Estimates, from a fitted model

Similarly, the ML-estimated band gap of Ba$_2$Ir$_3$O$_8$ is 0.73 eV.

Similarly, the ML-estimated direct band gap of NaGeN is 2.8 electron volts.